Learned estimates of DFT results for real and hypothetical materials:

Calculations on a film of CaMgC₂O₆(101̄1) on MgGeO₃(010) with ML-r2SCAN+rVV10 yield an interface dipole barrier of -0.33 eV. Calculations on Fm-3m HfO2(110) on Pnma AlF3(010) with ML-r2SCAN+rVV10 yield an interface dipole barrier of -2.30 eV. With ML-r2SCAN+rVV10, we obtain for R-3m NaRhO2(10-14) on Pm-3m BaZrO3(100) an interface dipole barrier of 0.11 eV. Calculations on a film of TaBO₄(110) on BaSnO₃(100), fit 2 with ML-r2SCAN+rVV10 yield an interface dipole barrier of 1.93 eV. With ML-r2SCAN+rVV10, we obtain for Fd-3m LiGa(111) on Fd-3m La2Hf2O7(110) an interface dipole barrier of 0.71 eV. With ML-r2SCAN+rVV10, we obtain for Fm-3m SrCl2(111) on Fm-3m Cs2TeCl6(111) an interface dipole barrier of 0.63 eV. With ML-r2SCAN+rVV10, we obtain for P21/m MoTe2(001) on Pnnm FeSe2(010) an interface dipole barrier of -0.15 eV. With ML-r2SCAN+rVV10, we obtain for a film of Ca₄As₂O(101) on LiO(101̄2) an interface dipole barrier of -0.39 eV.